| crystal | functional | remark | electron barrier [eV] |
|---|---|---|---|
| a-Mg0.8Ta0.2O1.11N0.12 deposited on ML MoS2 | ML-r²SCAN with hybrid band edges | a learned potential made the glass; this method failed a lab check | 2.85 |
| a-Al0.6Si0.4O0.38N0.88 deposited on GaN | ML-r²SCAN with hybrid band edges | a learned potential made the glass; this method failed a lab check | 2.00 |
| amorphous Si0.6La0.4O1.8 on Ga2AsP | ML-r²SCAN with hybrid band edges | a learned potential made the glass; this method failed a lab check | 2.60 |
| amorphous Ho0.9P0.1O1.5 on monolayer MoSe2 | ML-r²SCAN with hybrid band edges | a learned potential made the glass; this method failed a lab check; 4f levels left out | 3.03 |
| a-Al2Ti2O7 deposited on GaAs | ML-r²SCAN with hybrid band edges | a learned potential made the glass; this method failed a lab check | 1.06 |
| a-Ga2Ti2O7 deposited on GaSb | ML-r²SCAN with hybrid band edges | a learned potential made the glass; this method failed a lab check | 1.07 |
| a-Ta0.7Nd0.3O2.2 deposited on 4H-SiC | ML-r²SCAN with hybrid band edges | a learned potential made the glass; this method failed a lab check; 4f levels left out | 0.35 |
| a-B0.6Sc0.4O1.5 deposited on InSb | ML-r²SCAN with hybrid band edges | a learned potential made the glass; this method failed a lab check | 4.10 |
| a-Ga0.6Lu0.4O1.5 deposited on ML MoSe2 | ML-r²SCAN with hybrid band edges | a learned potential made the glass; this method failed a lab check | 1.01 |
| a-Ti0.7Ta0.3O1.56N0.39 deposited on 4H-SiC | ML-r²SCAN with hybrid band edges | a learned potential made the glass; this method failed a lab check | -0.61 |
| a-Al0.5Ge0.5O1.5N0.17 deposited on 4H-SiC | ML-r²SCAN with hybrid band edges | a learned potential made the glass; this method failed a lab check | 0.16 |
| a-La0.7Zr0.3O1.65 deposited on ML WSe2 | ML-r²SCAN with hybrid band edges | a learned potential made the glass; this method failed a lab check | 2.86 |
| a-Sm0.6Ta0.4O1.9 deposited on Ga2AsP | ML-r²SCAN with hybrid band edges | a learned potential made the glass; this method failed a lab check; 4f levels left out | 1.39 |
| a-TiGeO4 deposited on GaN | ML-r²SCAN with hybrid band edges | a learned potential made the glass; this method failed a lab check | 1.26 |
| a-Ti0.6Al0.4O1.1N0.47 deposited on InP | ML-r²SCAN with hybrid band edges | a learned potential made the glass; this method failed a lab check | 1.20 |
| a-Sc0.7Pr0.3O0.91N0.39 deposited on 4H-SiC | ML-r²SCAN with hybrid band edges | a learned potential made the glass; this method failed a lab check; 4f levels left out | -0.01 |